Li-Au-Al-Y compound Li$_{2}$AuAlY$_{2}$ (I$\bar{4}$2d), (213)-oriented surface by ML-r2SCAN meta-GGA -> surface energy 1.03 J/m2